## H-doped Cu at 700 K
ML-r2SCAN results
free energy of segregation to grain boundaries: -0.20 eV

## schafarzikite-type MgSb₂O₄, Si_Sb center, at the defect's most favorable μ limit
ML-r2SCAN with HSE06 band edges results
remark: further charges may be stable
formation energy with Fermi level in mid gap: 2.89 eV